* NaAg3O2 in Ibam, orthorhombic, (001) facet, from the bulk band edges: ML-DFT-r2SCAN ionisation energy 4.33 eV
* Sc3Al6V3O22 in Cmm2, orthorhombic: ML-DFT-r2SCAN r2SCAN electronic dielectric constant 4.97
* EuYCrTcO6 in P21: ML-r2SCAN+U shear modulus 86 GPa
* Sc3Fe7Si2N3 in P-3m1, trigonal, (10-11) facet: ML-DFT-r2SCAN WF 3.57 eV
* AlGaN2(000-1)/VB2 interface: ML-DFT-r2SCAN specific interface energy γi 1.48 J m⁻²
* InAs/In0.25Al0.75Sb heterojunction, (110) orientation, at the in-plane lattice constant of InAs: ML-HSE06 + SOC (remark: this method failed a lab check) conduction band step from InAs to In0.25Al0.75Sb 1.29 eV
* C6H4O2NI in P2_1, monoclinic: ML-DFT-r2SCAN (remark: without LO-TO splitting) top zone-centre optical mode 3125 cm^-1
* amorphous Si55Zn18B17Al10 oxide: ML-DFT-r2SCAN (remark: a learned potential made the glass) εs 5.11
* Mg12ZnV3 in P4/mmm, tetragonal: ML-DFT-r2SCAN Drude plasma frequency 3.07 eV
* Cr2CN in P4/mmm, (100) surface: ML-DFT-r2SCAN WF 4.21 eV
* RhCB2 in Amm2, orthorhombic: ML-DFT-r2SCAN estimated band gap Eg 0.00 eV
* BaSr2Mg2Co5F20 in P2/m: ML-r2SCAN+U electron effective mass 40 m₀
* SnNb4S4 in I4/m, tetragonal, (101) facet: ML-DFT-PBEsol WF 4.25 eV
* Sr2Ca(BS3)2 in C2/m: ML-DFT-r2SCAN electron effective mass 0.83 m₀
* Pd8Bi2As in C2/m, monoclinic, (100) facet: an ML model of the study of adsorption in HSE06+D4 (starting from r2SCAN's structures) Cl* adsorption energy ΔE_ads (hybrid DFT, HSE06+D4) -0.81 eV
* AcSbSe3 in Pnma, orthorhombic: ML-DFT-HSE06 E_form -1.31 eV/atom